Estimates for ideal, clean interfaces

Formula	Method	Remark	Work of separation [J/m²]
P-4m2 InGaAs2(100) [zincblende (110)] on Pnma SrGd2O4(001)	ML-r2SCAN+rVV10	-	0.6
film of Ta₂C(0001) on ZrN(100)	ML-r2SCAN+rVV10	-	2.7
film of LaRu₂(100) on NdZn(100)	ML-r2SCAN+rVV10	-	3.2
film of Zr₂InN(101̄0) on Ta(110)	ML-r2SCAN+rVV10	-	2.1
Pt₃Sn(111) bonded to V-terminated SrVO₃(001)	ML-r2SCAN+rVV10	this method has passed no lab check, and failed one on pairs that react	1.2
P4/mmm TaRu(110) on R-3m Al4C3(0001)	ML-r2SCAN+rVV10	this method failed a lab check: work of separation	2.5
film of Nb₅Si₃(110) on Ti₃Ge(110)	ML-r2SCAN+rVV10	-	4.2
film of ZrGe(001) on Pt₃Ge₂(101)	ML-r2SCAN+rVV10	-	2.2